Values estimated by a neural network for real and hypothetical materials:

With ML-DFT-r2SCAN, we obtain for Ca₂SrV₂O₈ in Pna2₁ an elastic constant (C44) of 36.9 GPa.
With ML-DFT-r2SCAN, we obtain for SrLa2V2 in P42/nnm an elastic constant (C44) of 16.0 GPa.
With ML-r2SCAN+rVV10, we obtain for Sn₆AsBa₃O₂ in C2/m an elastic constant (C44) of 22.2 GPa.
With ML-r2SCAN+rVV10, we obtain for Gd₈Si₂AgS₇ in I4/mmm an elastic constant (C44) of 32.9 GPa.
Calculations on ordered CuRhIn₀.₅Al₁.₅ in Cm with ML-DFT-r2SCAN yield an elastic constant (C44) of 73.9 GPa.
With ML-DFT-r2SCAN, we obtain for HfCoPdAl in F4̄3m an elastic constant (C44) of 87.2 GPa.
With ML-r2SCAN+rVV10, we obtain for Sc₅Ti₂In₃Bi₁₀ in P3m1 an elastic constant (C44) of 27.5 GPa.
Calculations on Hf₄C₂AsTe in P6̄m2 with ML-DFT-r2SCAN yield an elastic constant (C44) of 137.1 GPa.